Estimates for ideal, clean interfaces

Formula	Method	Remark	Work of separation (WoS) [J/m2]
Fm-3m ZrN(100) on Pm-3m PbTiO3(110)	surrogate r2SCAN+rVV10	this method failed a lab check: work of separation	2.11
P4/nmm InBi(001) on Cmcm Pd3Te2(010)	surrogate r2SCAN+rVV10	-	0.88